Machine-learning estimates, not calculations

Fd-3m LaRu2(111) on P3121 IrGe4(0001)
functional: estimated r2SCAN+rVV10
work of separation: 3.12 J/m²

orthorhombic YSi (010) on a rhombohedral TeO₃ (0001) substrate
functional: estimated r2SCAN+rVV10
remark: this method failed a lab check: work of separation
work of separation: 5.04 J/m²